Estimates, from a fitted model

Columns: ML-estimated lattice constant c [Å]; ML-estimated bulk modulus [GPa]; ML-estimated Debye temperature [K]
Ni2MnIn0.47Fe0.53 (#139) is 6.87 129 314
CsPt3Br7 (#163) is 10.76 14.0 104
Lu0.46Er0.54VO4 (I41/amd) is 6.39 139 410
Ba3YOs2O9 (P63/mmc) is 14.31 132 361
YbGa2Ge2 (#164) is 7.07 64 262
Rb2H4Ni (#139) is 11.71 13.1 191
BiS (R-3m) is 25.83 42.6 167
Sr2ErFe10 (#139) is 7.63 87 298